{"formula": "HfNI bilayer", "xc": "ML-r²SCAN+rVV10", "remark": "this method failed a lab check", "work of separation W_sep [J m-2]": 0.28}
{"formula": "Gd6Zn2Sn3Ge3O23", "sg": "No. 1", "case": "Gd–Sn antisite pair, charge: 0", "xc": "ML-r2SCAN meta-GGA", "antisite pair formation energy (nearby sites) [eV]": 1.6}
{"formula": "RhGeO2 (01-18) surface", "sg": "No. 166", "xc": "ML-r2SCAN meta-GGA", "vacuum work function [eV]": 4.5}
{"formula": "AlAsO4", "sg": "I41/amd", "case": "(110) surface, from the bulk band edges", "xc": "ML-r2SCAN meta-GGA", "VBM depth below vacuum [eV]": 9.0}
{"formula": "orthorhombic NbB(111)/tetragonal ZnF2(110) contact", "xc": "ML-r²SCAN+rVV10 with HSE06 band edges", "remark": "this method failed a lab check", "electron barrier height [eV]": 1.3}
{"formula": "Ca6Si2N", "sg": "No. 225", "case": "nickel atom occupying a silicon lattice site", "xc": "ML-r²SCAN with HSE06 band edges", "remark": "further charges may be stable", "(0/−1) CTL above the VBM [eV]": 0.4}
{"formula": "amorphous Ta40Si34Ti17Co9 oxide", "xc": "an ML model of a learned potential", "density ρ [g/cc]": 4.6}
{"formula": "BaLa10Al17Ni3Sn2", "sg": "No. 164", "xc": "ML-r2SCAN meta-GGA", "estimated electronic band gap [eV]": 0.0}
{"formula": "gallium tantalum oxide (Ga3TaO7)", "sg": "No. 160", "xc": "ML-r2SCAN meta-GGA", "high-frequency dielectric constant": 3.7}
{"formula": "CaY2HfTe6", "sg": "P-31m", "xc": "ML-r²SCAN+rVV10", "ΔH_f [eV atom⁻¹]": -1.5}
{"formula": "potassium samarium oxide (KSmO2)", "sg": "No. 166", "case": "(10-11)-oriented surface", "xc": "ML-r²SCAN+rVV10", "surface energy [J m-2]": 1.0}
{"formula": "Ca5Cd2C2O8", "sg": "No. 141", "case": "carbon vacancy diffusion, ion charge: 1, path: the easiest", "xc": "ML-HSE06 on a learned potential's paths", "activation barrier for hopping [eV]": 2.0}